Predictions of a model fitted to DFT for known or invented materials:

Ta₀.₅Al₀.₃₆Zr₀.₁₄O₂.₀₇ glass was studied in ML-r2SCAN+rVV10 (remark: a learned potential made the glass), where its Young's modulus E equals 111 GPa.
K0.5Ag0.5NbO3/AgNbO3 on KTa0.5Sb0.5O3(001) was studied in an ML model of a dielectric-dependent hybrid+SOC (remark: this method failed a lab check), where its ΔEv (first layer relative to the second layer) equals -0.40 eV.
Within ML-r²SCAN, a neutral O vacancy (V_O) in Si₉Mo₄O₃ (space group P6₃/mmc) (O-rich limit) is found to have an E_form of 4.13 eV.
monolayer SnS on Ir(110) was studied in ML-r2SCAN+rVV10 with HSE06 band edges (remark: this method failed a lab check), where its electron barrier height equals 0.72 eV.
Within ML-r2SCAN+rVV10, Si₀.₃₅Mg₀.₂₈B₀.₂Zr₀.₁₇O₁.₆₂ glass (remark: a learned potential made the glass) is found to have an E_form of -3.01 eV/atom.
Cr₇Re₂Ru₆Pt (space group P4/mmm) was studied in ML-r²SCAN, where its formation enthalpy equals 0.01 eV/atom.
Within ML-r2SCAN with HSE06 band edges, a MgRh contact on AlGaN₂(101̄0) (remark: this method failed a lab check) is found to have an electron barrier height of 2.26 eV.
Within ML-r²SCAN, Ta2WSeS5 (space group Cm) is found to have a Drude plasma frequency of 2.06 eV.
A Sb-on-Si substitution (Sb_Si) in Li₂MgSi (space group P4̄3m) was studied in ML-HSE (remark: further charges may be stable), where its transition level ε(+/0) measured from the VBM equals 0.47 eV.
Within ML-r²SCAN, a neutral Au vacancy (V_Au) in AuCd₄ (space group I4/m) (Au-rich limit) is found to have an E_form of 0.60 eV.
Ta₀.₆₄La₀.₂Nb₀.₁Ti₀.₀₆O₂.₂₇ glass was studied in ML-r²SCAN (remark: a learned potential made the glass), where its static dielectric constant equals 20.4.
Within ML-r²SCAN, a CoIn₂ contact on GaN(0001̄) is found to have an interface energy of 1.28 J/m².
A N-on-O substitution (N_O) in BaZn₂Si₂O₇ (space group Cmcm) was studied in ML-DD-RSH-CAM (remark: further charges may be stable), where its transition level ε(+/0) measured from the VBM equals 1.99 eV.
Within ML-r2SCAN+rVV10, amorphous Hf76Nb20La4 oxide (remark: a learned potential made the glass) is found to have an E_form of -3.56 eV/atom.
amorphous SiO2/HfO2 with an oxide layer of 50% Ta and 50% Tm was studied in ML-r²SCAN (remark: a learned potential made the glass; this method failed a lab check; the HfO2 is largely crystalline), where its ΔVth equals -0.083 V.
Within ML-r2SCAN+rVV10, a neutral Se vacancy (V_Se) in Bi₂Se₅ (space group I4/m) (Se-rich limit) is found to have an E_form of 0.59 eV.